Properties predicted by machine learning for known or invented materials (not simulated directly):

When Ta<sub>2</sub>NdRbO<sub>7</sub> [P4/mmm] is calculated with ML-r²SCAN, the electron effective mass is 0.5 m_0.
We ran ML-r²SCAN on Cd<sub>3</sub>Al<sub>2</sub>BeSe<sub>6</sub> [C2/c] and found that its electron effective mass is 0.24 m_0.
We ran ML-r²SCAN on Li4Np3GdS8 [R-3m] and found that its electron effective mass is 0.5 m_0.
When Zr<sub>8</sub>Y<sub>2</sub>O<sub>19</sub> [P-4m2] is calculated with ML-r²SCAN, the electron effective mass is 0.9 m_0.
When V<sub>2</sub>Sr<sub>2</sub>BaO<sub>8</sub> [P1] is calculated with ML-r²SCAN, the electron effective mass is 6 m_0.
When KSnAtO6 [P312] is calculated with ML-r²SCAN, the electron effective mass is 0.7 m_0.
We ran ML-r²SCAN+U+rVV10 on In<sub>4</sub>Np<sub>3</sub>Pu<sub>2</sub>Cs<sub>3</sub>Br<sub>24</sub> [P-1] and found that its electron effective mass is 36 m_0.
When Si<sub>3</sub>H<sub>7</sub>ClO [P-1] is calculated with ML-r²SCAN+rVV10, the electron effective mass is 1.2 m_0.
When Np<sub>4</sub>Br<sub>7</sub>O<sub>6</sub>F [P222<sub>1</sub>] is calculated with ML-r²SCAN+rVV10, the electron effective mass is 16 m_0.
We ran ML-r²SCAN+U on Co<sub>4</sub>Y<sub>2</sub>Sr<sub>6</sub>O<sub>15</sub> [P2/c] and found that its electron effective mass is 28 m_0.
We ran ML-r²SCAN+rVV10 on antifluorite potassium polonide and found that its electron effective mass is 0.26 m_0.
When Cs4Ag4Sb2Se [C2/m] is calculated with ML-r²SCAN+rVV10, the electron effective mass is 0.5 m_0.
We ran ML-r²SCAN+U on CoMgSrF<sub>6</sub> [P1] and found that its electron effective mass is 47 m_0.
When PuK<sub>2</sub>O<sub>2</sub>Cl<sub>4</sub> [C2/m] is calculated with ML-r²SCAN+U, the electron effective mass is 16 m_0.
We ran ML-r²SCAN+rVV10 on C<sub>28</sub>H<sub>28</sub>Cu<sub>2</sub>I<sub>2</sub>N<sub>6</sub>Sn<sub>2</sub> [P-1] and found that its electron effective mass is 6 m_0.
When PbK<sub>3</sub>F<sub>6</sub> [P-1] is calculated with ML-r²SCAN+U+rVV10, the electron effective mass is 2.8 m_0.
When Cr<sub>3</sub>CsS<sub>3</sub> [P6<sub>3</sub>/m] is calculated with ML-r²SCAN+rVV10, the electron effective mass is 1.2 m_0.
We ran ML-r²SCAN+rVV10 on Zn<sub>12</sub>Mg<sub>3</sub>SmNaS<sub>17</sub> [Pm] and found that its electron effective mass is 0.27 m_0.
When SnPb<sub>3</sub>I<sub>8</sub> [R-3m] is calculated with ML-r²SCAN+rVV10, the electron effective mass is 0.4 m_0.
When C3H10NO5P [P21/c] is calculated with ML-r²SCAN, the electron effective mass is 2.3 m_0.
We ran ML-r²SCAN+rVV10 on HfOF<sub>4</sub> [P2<sub>1</sub>2<sub>1</sub>2<sub>1</sub>] and found that its electron effective mass is 20 m_0.
We ran ML-r²SCAN on TaPaTl<sub>2</sub>S<sub>6</sub> [Fm-3m] and found that its electron effective mass is 0.8 m_0.
We ran ML-r²SCAN+rVV10 on InCsPo<sub>2</sub> [I4/mcm] and found that its electron effective mass is 0.3 m_0.
When NpNaTeSe [R3m] is calculated with ML-r²SCAN+rVV10, the electron effective mass is 0.5 m_0.
We ran ML-r²SCAN on CdCaOSe [P2<sub>1</sub>/m] and found that its electron effective mass is 0.26 m_0.
We ran ML-r²SCAN+rVV10 on HgLiO [C2/m] and found that its electron effective mass is 0.5 m_0.
When Pt<sub>2</sub>Cr<sub>3</sub>Sr<sub>2</sub>Na<sub>2</sub>O<sub>11</sub> [P2<sub>1</sub>/m] is calculated with ML-r²SCAN, the electron effective mass is 2.7 m_0.
When CrAl<sub>3</sub>Mg<sub>2</sub>S<sub>8</sub> [P4] is calculated with ML-r²SCAN, the electron effective mass is 2.8 m_0.
We ran ML-r²SCAN+rVV10 on C<sub>14</sub>H<sub>11</sub>CrNO<sub>2</sub> [P-1] and found that its electron effective mass is 10 m_0.
We ran ML-r²SCAN on Bi<sub>2</sub>AgTlSr<sub>2</sub>Cs<sub>2</sub> [P2<sub>1</sub>/m] and found that its electron effective mass is 0.5 m_0.
When C<sub>5</sub>H<sub>6</sub>Br<sub>2</sub>N<sub>2</sub> [Cmce] is calculated with ML-r²SCAN+rVV10, the electron effective mass is 4 m_0.
We ran ML-r²SCAN on PbSrBr<sub>4</sub> [P4/mmm] and found that its electron effective mass is 0.4 m_0.